Machine-learning estimates, not calculations

[estimated r2SCAN+rVV10] B2 TbMg(110) deposited on tetragonal TiAl3(112): ideal work of separation = 2.1 J/m^2
[estimated r2SCAN+rVV10] orthorhombic PtGe2(110) deposited on orthorhombic NbB(010): ideal work of separation = 3.5 J/m^2